{"compound": "V5Co8", "space_group": "R-3m", "method": "ML-r2SCAN", "resistivity ρ at 300 K [micro-ohm cm]": 99}
{"compound": "tetragonal ordered Ga₀.₅Al₀.₅C", "space_group": "I4̄2d", "system": "carbon antisite on the aluminum site (C_Al)", "method": "ML-r2SCAN with HSE06 band edges", "remark": "further charges may be stable", "(+/0) CTL above the VBM [eV]": 1.92}
{"compound": "a-SiO₂/a-HfO₂ interface with Po–Ra oxide interlayer (cation ratio 50:50)", "method": "ML-r2SCAN", "remark": "a learned potential made the glass; this method failed a lab check; the HfO2 is largely crystalline", "change in threshold voltage [V]": -1.317}
{"compound": "KH2SeBr", "space_group": "P-1", "method": "ML-r2SCAN+rVV10", "electron effective mass [m₀]": 0.43}
{"compound": "hexagonal Re₃Zr₄", "space_group": "P6/mmm", "system": "zirconium vacancy migration, path: the easiest", "method": "ML-r2SCAN+rVV10 on a learned potential's paths", "barrier height for migration [eV]": 0.97}
{"compound": "CdSc7I12", "space_group": "R-3", "system": "(11-20) surface, from the bulk band edges", "method": "ML-r2SCAN+rVV10", "ionisation energy [eV]": 4.11}
{"compound": "YIr2Cu2", "space_group": "I4/mmm", "system": "(213) surface", "method": "ML-r2SCAN+rVV10", "E_surf [J/m²]": 2.08}
{"compound": "triclinic NbS₃", "space_group": "P1̄", "system": "oxygen-for-sulfur substitution (O_S)", "method": "ML-HSE06", "remark": "further charges may be stable", "acceptor ionization energy (0/-) [eV]": 0.88}
{"compound": "Li3Ag3AsPSe8", "space_group": "P21", "method": "ML-HSE06", "E_form [eV/atom]": -0.53}
{"compound": "monoclinic CuCd₇Zn₂₄S₃₂", "space_group": "C2/m", "method": "ML-r2SCAN", "isotopically pure average lattice thermal conductivity at 300 K (r2SCAN, BTE) [W/m·K]": 6.8}
{"compound": "Cd (0001) on NaTaO₃ (001)", "method": "ML-r2SCAN+rVV10", "remark": "this method failed a lab check", "interfacial work of separation [J/m²]": 0.46}
{"compound": "monoclinic Tc₂Y₅O₁₂", "space_group": "C2/m", "method": "ML-r2SCAN", "effective hole mass [m₀]": 7.1}
{"compound": "silicon scandium oxide glass (Si₀.₈₃Sc₀.₁₇O₁.₉₁₅)", "method": "ML-HSE06", "remark": "a learned potential made the glass", "estimated Eg including tail states [eV]": 5.84}
{"compound": "(111) orthorhombic AuTaAs₂ surface", "space_group": "Cmmm", "method": "ML-r2SCAN", "E_vac − EF [eV]": 4.75}
{"compound": "amorphous Si78C22 at 1.964 g/cm³", "method": "ML-r2SCAN+rVV10", "remark": "a learned potential made the glass", "per-atom formation energy [eV/atom]": 0.41}
{"compound": "triclinic NH₄AgWO₄", "space_group": "P1̄", "method": "ML-r2SCAN+rVV10", "effective hole mass [m₀]": 5.8}
{"compound": "tetragonal Sr₂IBrF₂", "space_group": "P4mm", "system": "native fluorine interstitial (Fᵢ)", "method": "ML-r2SCAN with HSE06 band edges", "remark": "further charges may be stable", "(+/0) CTL above the VBM [eV]": 1.10}
{"compound": "monoclinic Cl₂O₈Se₂", "space_group": "C2/c", "method": "ML-r2SCAN+rVV10, quasi-harmonic to first order", "r2SCAN-calculated average linear thermal expansivity at T = 300 K [10⁻⁶/K]": 31.7}
{"compound": "Rb2Nd2CeSe6", "space_group": "C2/m", "method": "ML-r2SCAN+rVV10", "electron effective mass [m₀]": 36}
{"compound": "triclinic C₂₁H₁₉Al", "space_group": "P1", "method": "ML-r2SCAN+rVV10", "bulk modulus B0 [GPa]": 10.6}
{"compound": "monoclinic La₂Si₂O₇", "space_group": "C2/m", "system": "vanadium-for-lanthanum substitution", "method": "ML-r2SCAN with HSE06 band edges", "remark": "further charges may be stable", "acceptor ionization energy (0/-) [eV]": 4.32}
{"compound": "trigonal La₅Ac₅Te₈Se₂", "space_group": "P3̄m1", "method": "ML-r2SCAN+rVV10", "E_form [eV/atom]": -1.89}
{"compound": "hexagonal Tc (0001) on tetragonal PtS (101)", "method": "ML-r2SCAN+rVV10", "remark": "this method failed a lab check", "interfacial work of separation [J/m²]": 2.93}
{"compound": "orthorhombic Rh₂Sc₃Y₃Se₁₂", "space_group": "Pca2₁", "method": "ML-r2SCAN+rVV10", "electron effective mass [m₀]": 0.91}
{"compound": "BeCl2", "space_group": "Ibam", "system": "Sc on Be's site", "method": "ML-HSE06", "remark": "further charges may be stable", "(+/0) CTL above the VBM [eV]": 4.23}
{"compound": "BaₓPb₁₋ₓHfO₃ (x = 0.5)–BaZrₓSn₁₋ₓO₃ (x = 0.5) heterointerface on a (001) LaInO₃ substrate", "method": "an ML model of a dielectric-dependent hybrid + spin-orbit coupling", "remark": "this method failed a lab check", "VBO (Ba₀.₅Pb₀.₅HfO₃ − BaZr₀.₅Sn₀.₅O₃) [eV]": 0.88}
{"compound": "LiPd2Ge", "space_group": "P4/mmm", "system": "(001) surface", "method": "ML-r2SCAN", "E_surf [J/m²]": 1.02}
{"compound": "monoclinic TaSb₂ (001)/hexagonal BN (0001)", "method": "ML-r2SCAN+rVV10 with HSE06 band edges", "remark": "this method failed a lab check", "barrier height ΦBn [eV]": 2.11}
{"compound": "Ni₄B₃ contact to 3C-SiC (100)", "method": "ML-r2SCAN", "interface energy per unit area [J/m²]": 1.49}
{"compound": "triclinic AlBO₃", "space_group": "P1", "method": "ML-r2SCAN", "remark": "without LO-TO splitting", "maximum zone-center phonon frequency (no LO-TO splitting) [cm⁻¹]": 1345}
{"compound": "In7As5S3", "space_group": "Cm", "method": "ML-HSE06", "estimated E_gap [eV]": 0.96}
{"compound": "triclinic GaIn₃₀Y₆N₃₇", "space_group": "P1̄", "method": "ML-r2SCAN", "E_form [eV/atom]": -0.35}